According to ML-r2SCAN, Ge1 Mn4 Ni4 Sn3 (No. 8) has a d ln μ/d ln V of the magnetic moment μ of 0.6.
According to ML-r2SCAN+rVV10, C12H10NiNb2O6 (No. 166) has a d ln μ/d ln V of the magnetic moment μ of 0.0.
According to ML-r2SCAN+U+rVV10, Cl2 O1 V1 (No. 71) has a d ln μ/d ln V of the magnetic moment μ of 0.2.
At the ML-r2SCAN level, Al9 Bi1 Ir3 Pd1 Sc6 (No. 166) shows a d ln μ/d ln V of the magnetic moment μ of 1.7.
At the ML-r2SCAN level, Ba2 Mg1 O6 Os1 (No. 225) shows a d ln μ/d ln V of the magnetic moment μ of 0.0.
At the ML-r2SCAN+rVV10 level, Mo4 Nb1 S8 Ta2 Te8 V1 (No. 129) shows a d ln μ/d ln V of the magnetic moment μ of 1.3.
According to ML-r2SCAN, Co2 Ge2 Pr1 (No. 55) (remark: 4f moments left out) has a d ln μ/d ln V of the magnetic moment μ of 2.6.
According to ML-r2SCAN, Ti1 V8 (No. 12) has a d ln μ/d ln V of the magnetic moment μ of 7.1.
At the ML-r2SCAN+U level, As2 Ba2 Fe1 H1 O9 (No. 11) shows a d ln μ/d ln V of the magnetic moment μ of 0.0.
At the ML-r2SCAN level, Co5 Ir1 Mg6 (No. 65) shows a d ln μ/d ln V of the magnetic moment μ of 1.2.
At the ML-r2SCAN level, Al3 Ru1 Sc2 (No. 194) shows a d ln μ/d ln V of the magnetic moment μ of 1.7.
At the ML-r2SCAN+U level, Cr3 O8 P2 (No. 2) shows a d ln μ/d ln V of the magnetic moment μ of 0.1.
At the ML-r2SCAN level, B14 La1 Mg8 Ni9 Sc7 (No. 119) shows a d ln μ/d ln V of the magnetic moment μ of 2.1.
At the ML-r2SCAN level, Co3 In2 Ir1 (No. 166) shows a d ln μ/d ln V of the magnetic moment μ of 0.8.
According to ML-r2SCAN, Bi1 Ni8 (No. 139) has a d ln μ/d ln V of the magnetic moment μ of 1.6.
According to ML-r2SCAN, Cu2 Ga1 Pt5 (No. 139) has a d ln μ/d ln V of the magnetic moment μ of 3.0.
According to ML-r2SCAN, Cu2 Fe3 Pt1 (No. 123) has a d ln μ/d ln V of the magnetic moment μ of 0.5.
According to ML-r2SCAN+U, Cu3ZnNi4O12 (Im-3) has a d ln μ/d ln V of the magnetic moment μ of 2.0.
At the ML-r2SCAN level, B6 Ge2 Ni13 Sr1 Tb1 (No. 65) (remark: 4f moments left out) shows a d ln μ/d ln V of the magnetic moment μ of 4.3.
According to ML-r2SCAN, Mn1 P1 (No. 221) has a d ln μ/d ln V of the magnetic moment μ of 1.7.
According to ML-r2SCAN, Hf1 Ni8 Sc3 (No. 187) has a d ln μ/d ln V of the magnetic moment μ of 3.4.
At the ML-r2SCAN level, Cu21 Fe8 La16 Pd3 (No. 38) shows a d ln μ/d ln V of the magnetic moment μ of 0.7.
At the ML-r2SCAN+U level, As6 Cr3 Mn2 O24 Sb1 (No. 2) shows a d ln μ/d ln V of the magnetic moment μ of 0.1.
At the ML-r2SCAN+U level, Na2Li2Mn3O8 (C2/m) shows a d ln μ/d ln V of the magnetic moment μ of 0.3.
According to ML-r2SCAN+U+rVV10, Br1 Cl5 Cs2 Mo1 (No. 107) has a d ln μ/d ln V of the magnetic moment μ of 0.1.
According to ML-r2SCAN, Ga1 Gd1 (No. 221) has a d ln μ/d ln V of the magnetic moment μ of 0.0.
At the ML-r2SCAN level, Mg2 Ni3 Ru1 (No. 166) shows a d ln μ/d ln V of the magnetic moment μ of 5.5.
According to ML-r2SCAN, Nb3CoZn2 (P4/mmm) has a d ln μ/d ln V of the magnetic moment μ of 1.4.
According to ML-r2SCAN, Cu1 Nb5 Ni3 (No. 193) has a d ln μ/d ln V of the magnetic moment μ of 5.5.
At the ML-r2SCAN level, Co1 Hf1 Mg1 Si2 (No. 12) shows a d ln μ/d ln V of the magnetic moment μ of 4.1.
At the ML-r2SCAN level, Al3 Ga2 Mn1 Zr3 (No. 189) shows a d ln μ/d ln V of the magnetic moment μ of 2.2.
At the ML-r2SCAN level, Co5 Nb1 Sc4 (No. 123) shows a d ln μ/d ln V of the magnetic moment μ of 1.8.